Machine-learning estimates, not calculations

crystal	method	remark	work of separation W_sep [J m-2]
Fm-3m LaN(100) on F-43m AlSb(110)	ML-r²SCAN+rVV10	-	1
cubic Ca(100)/trigonal La₂O₃(0001) interface	ML-r²SCAN+rVV10	this method failed a lab check: work of separation	1
tetragonal BaSrTi₂O₆(110) [perovskite (100)]/tetragonal SrWO₄(001) interface	ML-r²SCAN+rVV10	-	1.2
cubic TaC(100)/cubic PbSe(100) interface	ML-r²SCAN+rVV10	this method failed a lab check: work of separation	1.1
cubic Rb₂PtCl₆(100)/tetragonal Y₂Ge₂O₇(001) interface	ML-r²SCAN+rVV10	-	0.3
Sb(0001)–HfN(110) interface	ML-r²SCAN+rVV10	this method has passed no lab check, and failed one on pairs that react	1.6
cubic ScPd₃(110)/rutile-type RuO₂(100) interface	ML-r²SCAN+rVV10	-	3.1
cubic BaTe(100)/cubic CaO(100) interface	ML-r²SCAN+rVV10	-	0.5
Mo(110)–WSi-terminated W₅Si₃(110) interface	ML-r²SCAN+rVV10	this method has passed no lab check, and failed one on pairs that react	4.9
Fm-3m LaTe(100) on F-43m HfPdSn(100)	ML-r²SCAN+rVV10	this method failed a lab check: work of separation	1.8
orthorhombic NbB(010)/rutile-type RuO₂(110) interface	ML-r²SCAN+rVV10	-	5
orthorhombic Hf₃AlN(001)/monoclinic Ta₂O₅(100) interface	ML-r²SCAN+rVV10	this method failed a lab check: work of separation	2.4